According to ML-DFT-HSE06, Ag1 As2 H2 Sc1 Sr2 (P-4m2) has a predicted electronic band gap of 1.31 eV.